- Mg2LaSb2 (P-3m1): ML-r²SCAN+rVV10 imaginary part of the interband dielectric function at 5 eV 9.8